Formula; Symmetry; Case; Theory; Remark; Result
Ag₄Bi₃FrLa₂S₁₀; Cmcm, no. 63; -; ML-DD-RSH-CAM with spin-orbit coupling; -; estimated band gap 1.43 eV
La₂NiSb₆; Cmm2, no. 35; -; ML-GGA-PBEsol; -; shear modulus 35.8 GPa
1L GaS on a Cu(110) electrode; -; -; ML-r2SCAN+rVV10 with HSE06 band edges; this method failed a lab check; electron barrier 0.51 eV
K10Sr2GeSb4P2; R-3m; -; ML-r2SCAN+rVV10; -; estimated band gap 0.93 eV
CaGaPt; Pnma, no. 62; -; ML-r²SCAN; -; bulk modulus 90 GPa
CeLi₂Rb₂Se₄; C2/m, no. 12; -; ML-HSE06 with spin-orbit coupling where it matters, averaged at 300 K, over all directions; -; mean hole mass in HSE06 1.70 mₑ
FeMnV₆; I4̄2m, no. 121; -; ML-r²SCAN; -; phonon-limited resistivity at 300 K 19.1 μΩ cm
CaGa3ON3; P1; Ga vacancy; ML-r2SCAN with HSE06 band edges; further charges may be stable; transition level above valence band (0/-1) 1.62 eV
As₅InS₇Th₃Zr₃; Pmn2₁, no. 31; -; ML-r2SCAN+rVV10; -; energy of formation -1.59 eV/atom
Nb₂Se₃/ZnO(0001̄) metal-semiconductor junction; -; -; ML-r²SCAN; -; interface energy 0.26 J/m²
glassy B₁₄Fe₆₃Hf₂₃; -; -; ML-r²SCAN; "a learned potential made the glass; the modulus is about 15% above a fully relaxed glass's"; Young's modulus 137 GPa
Nb₂Ni₃Si Laves phase; -; (101̄3) surface plane; ML-r²SCAN; -; surface energy 2.61 J/m2
O₃PdZn; P2₁, no. 4; temperature: 300; ML-r²SCAN; -; mean lattice thermal conductivity with one isotope of each element at 300 K by the Boltzmann equation in r2SCAN 12.8 W/(m K)
CoInSc₂; C2/m, no. 12; (023) surface plane; ML-r²SCAN; -; surface energy 1.29 J/m2
PtTi₃; P4₂/n, no. 86; (121) surface plane; ML-r²SCAN; -; adsorption energy of H by r2SCAN -1.27 eV
Ca₇Ni₄Rb₂Sr₃Zn₃; P1, no. 1; -; ML-r2SCAN+rVV10; -; estimated band gap 0.00 eV
MnO₈ScTi₄; Cm, no. 8; temperature: 300 K; ML-r2SCAN+U; -; isotopically pure lattice thermal conductivity 9.2 W/(m K)
As₄LuW; Cmmm, no. 65; -; ML-HSE; -; estimated band gap 0.00 eV
Br₆K₂MnZn₂; P1̄, no. 2; -; ML-r2SCAN+rVV10; -; energy of formation -1.32 eV/atom
a-SiO₂/(Ba,Tl)O_x/a-HfO₂ (Ba:Tl = 75:25 in the interlayer); -; -; ML-r²SCAN; "a learned potential made the glass; this method failed a lab check; the HfO2 is largely crystalline"; threshold shift -1.325 V
CeCs₂GdS₄; P3̄m1, no. 164; -; ML-HSE; -; estimated band gap 2.60 eV
CaTe₆Y₅; C2/m, no. 12; (101̄) surface plane; ML-r²SCAN; -; work function 2.92 eV
KS₈Sc₅; C2/m, no. 12; Co at the Sc position (Co_Sc); ML-HSE; further charges may be stable; transition level above valence band (+1/0) 0.07 eV
C₃Ta₄Zr₂; P3̄m1, no. 164; (0001) surface plane; ML-RPBE; -; adsorption energy of H by RPBE -1.23 eV